# Surrogate-model predictions for known or invented materials (not simulated directly)

When Al0.375Ga0.625P/GaP on GaAs(001) is calculated with ML-HSE06+SOC (remark: this method failed a lab check), the CBM of the second layer relative to the first layer is 0.07 eV.